These calculated values have been blurred a little, so none is exact

InGaZnO4 [P2/m], nearest-neighbour pair of a single H interstitial and a vacant Zn site, an ordered alloy by approximate HSE06 (remark: the host may rearrange around v_Zn–H_i(+1); the host may rearrange around v_Zn(0)) => binding energy of the +1 complex 1.98 eV
wurtzite GaN, substitutional As on the N sublattice paired with substitutional O on the N sublattice by approximate HSE06 => neutral-state association energy -0.11 eV